Estimated by a model fitted to DFT

ML-estimated r2SCAN+rVV10 run on CeO2(110) covered by Hf5Si3(10-10) (remark: this method failed a lab check: work of separation) finished: work of interfacial separation = 3.54 J/m^2
ML-estimated r2SCAN+rVV10 run on SrAl4O7(100) covered by LaMg2(111) (remark: this method failed a lab check: work of separation) finished: work of interfacial separation = 1.17 J/m^2
ML-estimated r2SCAN+rVV10 run on NaCl(110) covered by TmAu(110) (remark: this method failed a lab check: work of separation) finished: work of interfacial separation = 0.68 J/m^2
ML-estimated r2SCAN+rVV10 run on RuGa2(111) covered by Mo3Si(100) (remark: this method failed a lab check: work of separation) finished: work of interfacial separation = 3.56 J/m^2
ML-estimated r2SCAN+rVV10 run on MgGeN2(010) covered by HoRh(100) (remark: this method failed a lab check: work of separation) finished: work of interfacial separation = 2.7 J/m^2
ML-estimated r2SCAN+rVV10 run on SrSn2As2(0001) covered by NbGa3(001) finished: work of interfacial separation = 1.23 J/m^2
ML-estimated r2SCAN+rVV10 run on NdPO4(010) covered by HfC(100) (remark: this method failed a lab check: work of separation) finished: work of interfacial separation = 0.84 J/m^2
ML-estimated r2SCAN+rVV10 run on orthorhombic perovskite-structured LaInO3(100)–Ce(111) interface (remark: this method failed a lab check: a work of adhesion's change between two substrates) finished: work of separation (WoS) = 3.04 J/m^2
ML-estimated r2SCAN+rVV10 run on TiO2(101) (I4_1/amd) covered by Nb5Si3(101) (remark: this method failed a lab check: work of separation) finished: work of interfacial separation = 2.27 J/m^2
ML-estimated r2SCAN+rVV10 run on RhSi(100) covered by CuAu(101) finished: work of interfacial separation = 2.59 J/m^2
ML-estimated r2SCAN+rVV10 run on Fm-3m Al(100) on P63/mmc WS2(0001) (remark: this method failed a lab check: work of separation) finished: work of interfacial separation = 0.39 J/m^2
ML-estimated r2SCAN+rVV10 run on BiOF(001) covered by KF(100) finished: work of interfacial separation = 0.52 J/m^2
ML-estimated r2SCAN+rVV10 run on Pm-3m YB6(111) on Fm-3m DyH2(111) finished: work of interfacial separation = 1.7 J/m^2
ML-estimated r2SCAN+rVV10 run on GaPO4(0001) covered by VNi3(001) (remark: this method failed a lab check: work of separation) finished: work of interfacial separation = 2.57 J/m^2
ML-estimated r2SCAN+rVV10 run on Cu3PSe4(010) covered by Ag2F(01-11) (remark: this method failed a lab check: work of separation) finished: work of interfacial separation = 0.78 J/m^2
ML-estimated r2SCAN+rVV10 run on I-42m V3S(110) on Im-3m Li(111) finished: work of interfacial separation = 1.7 J/m^2
ML-estimated r2SCAN+rVV10 run on Ta2AlC(0001) covered by Dy(10-11) finished: work of interfacial separation = 3.44 J/m^2
ML-estimated r2SCAN+rVV10 run on TaN-ended ε-Fe2N-structured Ta2N(11−21)–Pb(111) interface (remark: this method has passed no lab check, and failed one on pairs that react) finished: work of separation (WoS) = 1.96 J/m^2
ML-estimated r2SCAN+rVV10 run on monoclinic BiVO4(010) covered by FePt(100) (remark: this method failed a lab check: work of separation) finished: work of interfacial separation = 1.68 J/m^2
ML-estimated r2SCAN+rVV10 run on PbSe(111) covered by InAs(111)A finished: work of interfacial separation = 0.68 J/m^2
ML-estimated r2SCAN+rVV10 run on Pm-3m ScF3(110) on P63mc PbI2(0001) [4H polytype] finished: work of interfacial separation = 0.18 J/m^2
ML-estimated r2SCAN+rVV10 run on I4/mmm WSi2(110) on P63/mmc Tm(0001) finished: work of interfacial separation = 3.75 J/m^2
ML-estimated r2SCAN+rVV10 run on SrSi6N8(010) covered by Tc(10-11) (remark: this method failed a lab check: work of separation) finished: work of interfacial separation = 2.77 J/m^2
ML-estimated r2SCAN+rVV10 run on hexagonal BN(0001) covered by LaGa2(10-12) (remark: this method failed a lab check: work of separation) finished: work of interfacial separation = 0.47 J/m^2